Surrogate-model predictions for possibly hypothetical materials:

Calculations on a Ga0.6875Al0.3125As/In0.3125Al0.6875As0.1875Sb0.8125 heterostructure grown on InP(001) with ML-HSE06 + spin-orbit coupling (remark: this method failed a lab check) yield an electron barrier from the first layer into the second of 0.4 eV.
With ML-r²SCAN+rVV10 with HSE06 band edges, we obtain for RuB2(100) on Bi2Se3(0001) (remark: this method failed a lab check) an electron barrier of -0.8 eV.
With ML-r²SCAN+rVV10 with HSE06 band edges, we obtain for Al on Te's site in BiInTeS2 in P21/m (in the growth that favours it most) (remark: further charges may be stable) a formation energy with Fermi level in mid gap of 1.8 eV.
With ML-r2SCAN, we obtain for the (001) germanium(IV) oxide surface in P41212 (from the bulk band edges) an ionization energy of 10.0 eV.
With ML-HSE06, we obtain for V5CoCu5S12 in R3m a predicted band gap of 0.7 eV.
With ML-r²SCAN+rVV10 with HSE06 band edges, we obtain for single-layer SnO/Ir(110) (remark: this method failed a lab check) an electron barrier of 2.1 eV.
Calculations on the (11-20) ZnIn4Sb4S surface in R3m with an ML model of the study of adsorption in HSE06+D4 (starting from r²SCAN+rVV10's structures) yield an adsorption energy of O by HSE06+D4 of 0.9 eV.
With ML-r2SCAN, we obtain for UNbN2 in R-3m a plasma frequency of 3.8 eV.
With ML-r2SCAN, we obtain for YTh in Pnma a shear modulus of 27 GPa.
Calculations on Ti2Pd on β-Ga2O3(001) with ML-r2SCAN yield an interface energy of -2.7 J/m².
With ML-r2SCAN, we obtain for the (102) RbCeSnSe4 surface in P4/nbm a surface energy of 0.3 J/m2.
Calculations on LaNiCuGa5 in Imm2 with ML-r2SCAN yield a plasma frequency of 4.8 eV.